Estimates, from a fitted model

Columns: ML-estimated energy gap [eV]; ML-estimated θ_D [kelvin]; ML-estimated thermal conductivity κ [W/(m K)]; ML-estimated incompressibility [GPa]; ML-estimated linear thermal expansivity [10⁻⁶ K⁻¹]
Al$_{0.45}$Cd$_{0.55}$Sb$_{0.2}$Te$_{0.8}$: 1.82 180 1.4 40.4 7.6
ZrS$_{1.05}$Se$_{0.95}$: 1.41 240 6.6 37.0 13.3
RbMnI$_4$O$_{18}$: 2.38 230 2.1 25.8 23.7
cesium titanium tungsten oxide (CsTi$_{0.85}$W$_{1.15}$O$_6$): 3.21 340 1.5 81 8.5
Cs$_2$Te$_3$I$_{14}$: 1.49 99 0.36 9.6 38.8
Al$_4$As$_4$CdS: 2.22 330 7.5 71 5.0
copper gallium indium telluride (CuGa$_{0.9}$In$_{0.1}$Te$_2$): 1.26 220 4.5 49.5 9.6
HoPSe: 1.04 310 2.4 87 11.7
Cu$_2$SiO$_4$ (R$\bar{3}$, no. 148): 2.79 480 5.0 111 7.8
Mg$_3$(AsS$_4$)$_2$: 2.51 310 2.3 35.9 13.7
NaSb$_3$(SeO$_6$)$_2$: 4.09 320 2.5 52 15.0
NiC$_2$S$_2$O$_2$: 2.47 290 4.5 23.6 15.9
Ga$_2$BP$_3$O$_{12}$: 6.95 480 3.3 48.7 11.8
CdAl0.75Ga1.25S4: 3.62 290 1.9 47.2 7.7
iridium ruthenium selenide (Ir$_{0.07}$Ru$_{0.93}$Se$_2$): 0.82 390 8.0 154 8.6
calcium magnesium arsenide (Ca$_2$MgAs$_2$): 1.74 330 2.2 46.6 14.2
LiIn$_{0.95}$Sb$_{0.05}$Te$_2$: 1.67 170 2.5 27.1 10.5
InAs$_{0.11}$P$_{0.89}$ (F$\bar{4}$3m, no. 216): 1.24 290 19 67 4.8
Mn2P3Br: 0.99 350 4.4 48.6 14.9
Hg7.125Tl0.375P4Cl6: 2.13 140 0.66 31.8 23.3
PbS$_{0.98}$Se$_{0.02}$: 0.42 190 1.9 53 20.9
Ag$_2$SnI$_3$Br$_3$: 1.81 110 0.35 15.3 25.5
CeBr$_4$O$_{12}$: 3.53 240 1.6 26.8 29.4
HoB66: 0.92 1200 60 203 5.2